rhombohedral perovskite-structured LaAlO3(11−20)–CuZn(110) interface / ML-r²SCAN+rVV10 with HSE06 band edges / n-type Schottky barrier: 1.59 eV